Surrogate-model predictions

crystal, symmetry, case, theory, result
baddeleyite (zirconium oxide), -, silicon–zinc defect pair (Si_Zr–Zn_Zr), surrogate HSE, binding energy (positive = bound) for Si_Zr⁰ + Zn_Zr²⁻ -> (Si_Zr-Zn_Zr)²⁻ 0.68 eV
monoclinic hafnium dioxide, P21/c, fluorine–nitrogen defect pair (F_i–N_i), estimated HSE, binding energy (positive = bound) for F_i⁰ + N_i³⁺ -> (F_i-N_i)³⁺ 0.87 eV
silicon (Si), -, oxygen–carbon defect pair (O_Si–C_i), ML-predicted HSE, binding energy (positive = bound) for O_Si⁺ + C_i⁰ -> (O_Si-C_i)⁺ 2.76 eV